ML estimates for materials that may not exist (not calculations).

| formula | space group | case | functional | VBM depth below vacuum [eV] |
|---|---|---|---|---|
| NaSr2AsF10 | Cmcm | (100) surface, from the bulk band edges | ML-HSE06 | 9.63 |